{"formula": "Ac8SnO14", "sg": "C2/m", "case": "(100) surface", "xc": "an ML model of the study of adsorption in HSE06+D4 (starting from r²SCAN's structures)", "E_ads(H) from HSE06+D4 [eV]": 0.14}
{"formula": "monoclinic As3Ca (001)", "sg": "No. 12", "xc": "ML-RPBE", "DFT-RPBE adsorption energy E_ads of H [eV]": 0.52}